A fitted model's guesses for possibly hypothetical materials (not simulated directly).

Formula  Symmetry  System  Functional  Remark  Result
gallium niobate  Pnc2  -  ML-r²SCAN+rVV10  -  G-modulus 76 GPa
MnZnNi$_{2}$F$_{8}$  C2/m  -  ML-r²SCAN+U and HSE06  -  static dielectric constant ε$_{0}$ 6.4
Ba(SiO)$_{2}$(AsO$_{4}$)$_{2}$·4H$_{2}$O  Cc  -  ML-r²SCAN+U  -  effective mass (holes) 14 m_0
GdMgGa$_{2}$  P4/mmm  -  ML-r²SCAN  -  plasma energy 4.9 eV
tetragonal chalcocite (copper(I) sulfide)  -  F$_{\mathrm{S}}$ defect, growth conditions giving the lowest defect formation energy  ML-r²SCAN with HSE06 band edges  further charges may be stable  defect formation energy at mid-gap 1.5 eV
tetragonal YSc2AuN  #123  (105) surface  ML-r²SCAN  -  γ$_{surf}$ 1.5 J m-2
amorphous tantalum zirconium aluminum oxide (Zr/(Ta+Zr+Al) = 0.31, Al/(Ta+Zr+Al) = 0.14)  -  -  ML-r²SCAN+rVV10  a learned potential made the glass  energy of formation -3.2 eV atom⁻¹
In2SbP  P41212  (100) surface  ML-r²SCAN+rVV10  -  E$_{vac}$ − E$_{VBM}$ 5.1 eV